A fitted model's guesses for known or invented materials:

| Crystal | Theory | Remark | Result |
|---|---|---|---|
| amorphous As75Sr25 oxynitride with 36% N | ML-r²SCAN | a learned potential made the glass | estimated gap with tail states 2.56 eV |
| Se₀.₇₁Si₀.₂₉ glass | ML-HSE06 | a learned potential made the glass | estimated gap without tail states 2.92 eV |
| Se₀.₉₂Sb₀.₀₅Si₀.₀₃ glass | ML-HSE06 | a learned potential made the glass | estimated gap without tail states 2.08 eV |
| amorphous Ge25S43Se23As9 | ML-r2SCAN+D3 | a learned potential made the glass | estimated gap without tail states 2.10 eV |
| amorphous S-Se-Sb-Si (22 at.% Se, 17 at.% Sb and 6 at.% Si, balance S) | ML-HSE06 | a learned potential made the glass | estimated gap without tail states 2.07 eV |
| As₀.₅Se₀.₃₈Sb₀.₁₂ glass | ML-HSE06 | a learned potential made the glass | estimated gap without tail states 1.83 eV |
| Se₀.₄Si₀.₃₇As₀.₂₃ glass | ML-r2SCAN+D3 | a learned potential made the glass | estimated gap without tail states 1.89 eV |
| La₀.₄₃Mg₀.₄₂Si₀.₁₅O₁.₃₇ glass | ML-r²SCAN | a learned potential made the glass | estimated gap with tail states 3.97 eV |
| amorphous Te-Se-As-Ga (19 at.% Se, 16 at.% As and 14 at.% Ga, balance Te) | ML-r2SCAN+D3 | a learned potential made the glass | estimated gap without tail states 1.06 eV |
| amorphous Si59Ti33Sr8 oxide | ML-r²SCAN | a learned potential made the glass | estimated gap with tail states 3.29 eV |
| Si₀.₄Ti₀.₃₉Ta₀.₂₁O₂.₁ glass | ML-r²SCAN | a learned potential made the glass | estimated gap with tail states 3.26 eV |
| Te₀.₅₉As₀.₂₈Se₀.₁₃ glass | ML-r2SCAN+D3 | a learned potential made the glass | estimated gap without tail states 1.03 eV |
| amorphous Sb16Ge13S71 | ML-HSE06 | a learned potential made the glass | estimated gap without tail states 2.59 eV |
| amorphous Se80Al20 oxynitride with 30% N | ML-HSE06 | a learned potential made the glass | estimated gap with tail states 3.32 eV |
| La₀.₃₇Al₀.₂₇Ta₀.₂₆Si₀.₁O₁.₈₁ glass | ML-HSE06 | a learned potential made the glass | estimated gap with tail states 5.30 eV |
| Se₀.₆₅As₀.₁₈Si₀.₁Al₀.₀₇ glass | ML-r2SCAN+D3 | a learned potential made the glass | estimated gap without tail states 1.89 eV |